ML-r²SCAN predicts that ZrRuTe in F-43m (remark: without LO-TO splitting) has a maximum zone-center phonon frequency (no LO-TO splitting) of 206 cm⁻¹.
ML-r2SCAN+rVV10 gives C<sub>14</sub>H<sub>8</sub>CuF<sub>4</sub>N<sub>4</sub>O<sub>4</sub> in #2 (remark: without LO-TO splitting) a maximum zone-center phonon frequency (no LO-TO splitting) of 3329 cm⁻¹.
ML-r²SCAN predicts that amorphous Ti52Co48 (remark: a learned potential made the glass) has a formation energy of -0.1 eV atom⁻¹.
ML-r2SCAN+rVV10 gives a-Si<sub>23.3</sub>Ga<sub>7.8</sub>W<sub>2.7</sub>O<sub>66.3</sub> (remark: a learned potential made the glass) a formation energy of -2.7 eV atom⁻¹.
ML-r2SCAN+U gives the B<sub>2</sub>Ca<sub>3</sub>MnO<sub>8</sub> (111) surface in #12 (from the bulk band edges) an ionization potential of 5.9 eV.
ML-r²SCAN predicts that Cr<sub>13</sub>S<sub>24</sub> in #2 has a predicted energy gap of 0.0 eV.
ML-r2SCAN+rVV10 with HSE06 band edges gives a cubic CsBr(110)/cubic GaSb(110) stack a VBO (CsBr relative to GaSb) of -2.9 eV.
ML-r²SCAN gives the Pt<sub>3</sub>Cr–a-ZrO<sub>2</sub> interface (remark: a learned potential made the glass; this method failed a lab check) an effective work function (EWF) of 4.8 eV.
ML-r2SCAN+rVV10 gives CuZn(110) on GeO2(110) (rutile structure) (remark: this method failed a lab check) a reversible work per unit area to separate the interface into two free surfaces of 1.2 J/m^2.
ML-HSE06 + spin-orbit coupling predicts that In0.25Ga0.75P/Si0.6875Ge0.3125 on GaAs(001) (remark: this method failed a lab check) has a VBO (In<sub>0.25</sub>Ga<sub>0.75</sub>P relative to Si<sub>0.6875</sub>Ge<sub>0.3125</sub>) of -0.4 eV.
an ML model of a dielectric-dependent hybrid + spin-orbit coupling gives PbSn0.5Ti0.5O3/SrTiO3 on SrTiO3(001) (remark: this method failed a lab check) a VBO (PbSn<sub>0.5</sub>Ti<sub>0.5</sub>O<sub>3</sub> relative to SrTiO<sub>3</sub>) of 0.6 eV.
ML-HSE06 + spin-orbit coupling predicts that In0.25Ga0.75Sb/AlAs0.1875Sb0.8125 on GaSb(001) (remark: this method failed a lab check) has a CBO (AlAs<sub>0.1875</sub>Sb<sub>0.8125</sub> relative to In<sub>0.25</sub>Ga<sub>0.75</sub>Sb) of 0.5 eV.
ML-r2SCAN+rVV10 predicts that a-P<sub>20.4</sub>Li<sub>11.3</sub>Y<sub>4.7</sub>O<sub>63.6</sub> (remark: a learned potential made the glass) has a formation energy of -2.7 eV atom⁻¹.
ML-r²SCAN predicts that the (31-1) surface of YTi3N5 in Cm has an ionization potential of 4.3 eV.
ML-r²SCAN predicts that HfCo3 on amorphous HfO2 with 7 O/nm² between them (remark: a learned potential made the glass; this method failed a lab check) has an effective work function (EWF) of 4.4 eV.
ML-r2SCAN+rVV10 gives a-Ga<sub>18.2</sub>In<sub>14.3</sub>Ge<sub>6.2</sub>O<sub>61.2</sub> (remark: a learned potential made the glass) a modulus of elasticity in tension of 105 GPa.
ML-HSE06 on a learned potential's paths predicts that zinc diffusing interstitially in chalcopyrite N<sub>2</sub>SiZn (ion charge: 2, path: the easiest) has a barrier height for migration of 0.5 eV.
ML-r2SCAN+rVV10 gives a neutral Be vacancy in HgBe3Te4 in P-43m (Be-rich) an energy of formation of 2.0 eV.
ML-r2SCAN+D3 predicts that amorphous As31Sb14Ge16Te29Se10 (remark: a learned potential made the glass) has a predicted E<sub>g</sub> excluding tail states of 1.1 eV.
an ML model of a dielectric-dependent hybrid + spin-orbit coupling gives Na0.5Ag0.5NbO3/K0.5Na0.5Nb0.5Sb0.5O3 on SrTiO3(001) (remark: this method failed a lab check) a CBO (K<sub>0.5</sub>Na<sub>0.5</sub>Nb<sub>0.5</sub>Sb<sub>0.5</sub>O<sub>3</sub> relative to Na<sub>0.5</sub>Ag<sub>0.5</sub>NbO<sub>3</sub>) of 1.2 eV.
an ML model of a learned potential predicts that amorphous S52Ta37Al11 oxide has a mass per unit volume of 4.3 g/cm^3.
ML-r2SCAN+U predicts that O<sub>12</sub>Sn<sub>2</sub>Ti<sub>5</sub> in #11 has a bulk modulus B of 54 GPa.
ML-r2SCAN+rVV10 with HSE06 band edges gives ML BiOI in contact with ZrTe<sub>2</sub> (remark: this method failed a lab check) an electron barrier height of 0.2 eV.
ML-r2SCAN+rVV10 gives the hexagonal PdTe(10-10)/fcc Cu(111) interface, coincidence cell 3 (remark: this method failed a lab check) a work per unit area to separate the interface into two free surfaces of 1.8 J/m^2.
ML-r²SCAN gives BaSiZn in #194 a room-temperature resistivity of 74 μΩ·cm.
ML-r2SCAN with HSE06 band edges predicts that the NiZn/SiGe(100) contact (remark: this method failed a lab check) has an electron barrier height of 0.6 eV.
ML-r2SCAN+rVV10 gives Zn2AsF in I-42d a directionally averaged lattice thermal conductivity κ<sub>l</sub> at 300 K for a monoisotopic composition (Peierls–Boltzmann equation, r2SCAN) of 1.4 W/m·K.
ML-r2SCAN+rVV10 with HSE06 band edges gives Ir(001) on BaSO4(100) (baryte structure) an electron barrier height of 4.0 eV.
ML-r²SCAN gives Ba2Sr2Ca5 in C2/m a predicted energy gap of 0.0 eV.
ML-r²SCAN gives the (001) surface of IrNbScO6 in P-1 a surface energy per unit area of 1.2 J/m^2.
ML-HSE gives a potassium-on-barium substitution (K<sub>Ba</sub>) in BaO<sub>24</sub>P<sub>6</sub>Zr<sub>4</sub> in #148 (remark: further charges may be stable) an acceptor level (0/−) above E<sub>v</sub> of 0.7 eV.
ML-r²SCAN gives Ag<sub>2</sub>AlCa in #123 a formation energy of -0.2 eV atom⁻¹.